# Surrogate-model predictions (not simulated directly)

Calculations on the ZnTe₀.₂₅Se₀.₇₅/Al₀.₄₃₇₅Ga₀.₅₆₂₅As₀.₆₂₅P₀.₃₇₅ interface, pseudomorphic on GaAs(110) with ML-HSE06+SOC (remark: this method failed a lab check) yield a valence band offset (ZnSe₀.₇₅Te₀.₂₅ relative to Al₀.₄₃₇₅Ga₀.₅₆₂₅As₀.₆₂₅P₀.₃₇₅) of -0.17 eV. Calculations on the (21-30) facet of MgSe [P6₃mc] (from the bulk band edges) with ML-hybrid DFT (HSE06) yield an ionization potential of 6.90 eV. With ML-r2SCAN+rVV10, we obtain for I-42m Cu2ZnGeSe4(001) on Pnma SrHfO3(010) (remark: this method failed a lab check) an ideal work of separation of 0.95 J m-2. Calculations on a C_P center in PSi [Cmc2₁] with ML-hybrid DFT (HSE06) (remark: further charges may be stable) yield a transition level ε(0/-) measured from the VBM of 0.63 eV. With ML-HSE06 with spin-orbit coupling where it matters, averaged at 300 K, over all directions, we obtain for TlCu3Ga4Te8 [P1] an average hole effective mass (HSE06) of 0.47 m_0. With ML-DFT (r2SCAN), we obtain for CFe₇W [I-4m2] a room-temperature resistivity of 49 μΩ cm. Calculations on the (100) surface of Ti3N4 [Pnma] with ML-r2SCAN+rVV10 yield an ionization potential of 5.95 eV. Calculations on NdPO₄ on GaN with ML-r2SCAN with hybrid band edges (remark: a learned potential made the glass; this method failed a lab check; 4f levels left out) yield an electron tunneling barrier of 3.32 eV. With ML-DFT (r2SCAN), we obtain for Fe₀.₆₂B₀.₂Ni₀.₁₈ metallic glass (remark: a learned potential made the glass; the modulus is about 15% above a fully relaxed glass's) a Young's modulus E of 166 GPa. Calculations on the (121) facet of AuPdSn [Pnnm] with ML-DFT (r2SCAN) yield a specific surface energy of 0.86 J m-2. Calculations on monolayer BiOCl on Ir(110) with ML-r2SCAN+rVV10 yield a W_ad (unrelaxed) of 0.78 J m-2. Calculations on migration of the Ag interstitial in Ag₂GeHgS₄ [I-4] (ion charge: 1, path: the easiest) with ML-r2SCAN on a learned potential's paths yield a migration energy barrier of 0.13 eV.